Output of a DFT surrogate (not first-principles results):

We ran ML-r2SCAN on B6Sb (R-3m) and found that its polaronic binding energy of a conduction electron is 1 meV.